Values estimated by a neural network:

crystal & space group & functional & remark & result \\
\hline
Immm V3B4(001) deposited on Cc Ga2Se3(010) & - & ML-r²SCAN+rVV10 with HSE06 band edges & this method failed a lab check & n-type barrier height 0.80 eV \\
ZnTi3 & P6_3/mmc, no. 194 & ML-r²SCAN & - & bulk resistivity at room temperature 68 μΩ cm \\
amorphous SiTeS (atomic ratio Si:Te:S = 19:20:61) & - & ML-r²SCAN+D3 & a learned potential made the glass & predicted bandgap without tail states 1.73 eV \\
BiPb2Sc & P4/mmm, no. 123 & ML-r²SCAN & - & bare plasma frequency ωpl 6.14 eV \\